Properties predicted by machine learning for known or invented materials (not first-principles results)

We ran ML-r²SCAN on Y2PaAg in P4/mmm and found that its imaginary dielectric function ε_2 (interband only) at 1.5 eV is 26.4.
When In2AuNi3 in #123 is calculated with ML-r²SCAN, the crystal density is 11.5 g/cc.
We ran ML-r²SCAN on AlHfNi14 in #38 and found that its density of states at the Fermi energy including spin-orbit interaction is 1.02 per eV per atom.
We ran ML-r²SCAN on Mg16Co6SbPd6 in P4/mmm and found that its interconnect figure of merit ρλ is 24.9 ×10⁻¹⁶ Ω m².